Formula, Symmetry, System, Method, Remark, Result
BeTe(110)/Bi12SiO20(110) stack, -, -, ML-r2SCAN+rVV10 with HSE06 band edges, -, barrier height for holes going from BeTe to Bi12SiO20 1.88 eV
EuCo2H2, P6/mmm, -, ML-PBEsol + SOC, -, resistivity ρ at 300 K 23.2 uOhm cm
KScHAlP2O9, P-1, -, ML-r²SCAN, -, bulk modulus B0 78 GPa
EuCo2Ga9, P6/mmm, "Eu vacancy hopping, path: the easiest", ML-r2SCAN on a learned potential's paths, -, migration energy 2.08 eV
"amorphous Al–Y–Si–Ta–O (13.9 at.% Al, 9.5 at.% Y, 8.8 at.% Si, 4.4 at.% Ta and 63.5 at.% O)", -, -, an ML model of a learned potential, -, mass density ρm 4.14 g/cc
U8As12Ir7Ru7, Im-3m, -, ML-r²SCAN, -, plasma frequency ωp 1.53 eV
AuPO4, Cc, -, ML-r2SCAN+rVV10, -, effective mass of electrons 3.3 m_e
Zn2Zr3O8, P-3m1, Al replacing Zn (Al_Zn), ML-HSE, further charges may be stable, (+1/0) CTL above the VBM 4.69 eV